## Ca2WO5 in C2, (001) surface, from the bulk band edges
ML-HSE06 hybrid DFT results
IP: 5.94 eV

## CdSnP14 in #62, pair of Sn_Cd and Cd_Sn antisite defects, charge: 0
ML-r2SCAN meta-GGA results
formation energy of a close antisite pair: 0.80 eV

## glassy HfO2-Lu2O3-ZrO2 (20.5 mol% Lu2O3 and 8.4 mol% ZrO2, balance HfO2)
ML-r2SCAN+rVV10 results
remark: a learned potential made the glass
energy of formation from the elements: -3.76 eV per atom

## ordered Hf0.5Zr0.5IrSb in #6, for T = 300 K
ML-r2SCAN meta-GGA results
isotopically pure lattice thermal conductivity: 14.1 W m-1 K-1

## Sn3P7Se14 in #3
ML-r2SCAN meta-GGA results
compression modulus: 16.2 GPa

## GeSe (germanium selenide) in #87
ML-r2SCAN+rVV10 results
hole effective mass mh*: 0.63 m0

## glassy Ge40Ga38Sb22
ML-r2SCAN meta-GGA results
remark: a learned potential made the glass
static k value: 23.1

## amorphous Hf64In24Ni12 oxide
ML-r2SCAN with HSE06's shift results
remark: a learned potential made the glass; this method failed a lab check
predicted Eg (Tauc): 4.32 eV

## glassy Ag54Te28Ge18
ML-r2SCAN+rVV10 results
remark: a learned potential made the glass
Young's modulus of elasticity: 40.5 GPa

## interface of AlGaN (50% Al) with MgO on a (0001) ZnO substrate
ML-HSE06 + SOC results
remark: this method failed a lab check
valence-band offset (Al0.5Ga0.5N minus MgO): 0.54 eV

## amorphous Sn0.9Si0.1O2 on 4H-SiC
ML-r2SCAN with hybrid band edges results
remark: a learned potential made the glass; this method failed a lab check
conduction band offset (CBO, Sn0.9Si0.1O2 minus 4H-SiC): -1.85 eV

## ordered Sr2ZnSi5.5Sn0.5N10 in #3
ML-r2SCAN+rVV10 results
conduction-band effective mass: 0.51 m0

## HfO2–crystalline IrNb interface
ML-r2SCAN meta-GGA results
remark: a learned potential made the glass
unrelaxed work of separation: 3.78 J m-2

## (20-1)-oriented KTl2PuF6 surface in #12, from the bulk band edges
ML-HSE06 hybrid DFT results
IP: 4.21 eV

## AgAs3O8 in P-3
ML-r2SCAN meta-GGA results
isotope-pure κph at T = 300 K, averaged over directions (BTE, r2SCAN): 2.38 W m-1 K-1

## SrBiF5 in #57
ML-HSE06 hybrid DFT results
predicted Eg: 6.68 eV

## MnSb3 in #204
ML-PBEsol + SOC results
resistivity ρ at 300 K: 69 μΩ-cm

## CuSbBO5 in #15
ML-r2SCAN meta-GGA results
optical permittivity ε_opt: 4.28

## K3V(PO4)2 in P-3m1
ML-r2SCAN+U results
heat of formation: -2.58 eV per atom

## HfY2Nb4Mo in R-3m, (10-11) surface
ML-r2SCAN meta-GGA results
surface energy γ: 1.64 J m-2

## MnZn3Se2O2 in #156
ML-HSE06 hybrid DFT results
optical permittivity ε_opt: 5.23

## interface of BaHf0.5Ti0.5O3 with SrSnO3 on a (001) Sr0.5Pb0.5SnO3 substrate
an ML model of a dielectric-dependent hybrid + SOC results
remark: this method failed a lab check
conduction-band offset (SrSnO3 minus BaHf0.5Ti0.5O3): -0.57 eV

## P63mc GaN(10-10) on C2221 BaNb2O6(001), fit 2
ML-r2SCAN+rVV10 with HSE06 band edges results
valence-band offset (GaN minus BaNb2O6): 1.89 eV

## (001)-oriented K2BaTiSe5 surface in #4
ML-r2SCAN+rVV10 results
IP: 3.49 eV

## HgUO4 in Cmmm, (131) surface
ML-r2SCAN+rVV10 results
IP: 6.93 eV

## Hg3GeO4 in #14
ML-r2SCAN meta-GGA results
hole effective mass mh*: 1.19 m0

## BaTiTeO6 in #149
ML-r2SCAN meta-GGA results
static relative permittivity: 13.2

## interface of SiGe (28.125% Ge) with SiGe (96.875% Ge) on a (001) Si0.6875Ge0.3125 substrate
ML-HSE06 + SOC results
remark: this method failed a lab check
conduction-band offset (Si0.03125Ge0.96875 minus Si0.71875Ge0.28125): 0.34 eV

## MgBeTe2 in #1
ML-r2SCAN+rVV10 results
rigidity modulus: 22.2 GPa

## AgHf2(AsO4)3 in #167
ML-r2SCAN meta-GGA results
remark: without LO-TO splitting
highest-frequency Γ mode without LO–TO splitting: 1021 cm^-1

## Cd3In2Si2P4S4 in #81, S vacancy (VS)
ML-DD-RSH-CAM results
remark: further charges may be stable
(0/+1) charge transition level above the VBM: 1.01 eV

## Ti2RuAl in #51, neutral Al vacancy (VAl), Al-rich conditions
ML-r2SCAN meta-GGA results
formation energy: 2.29 eV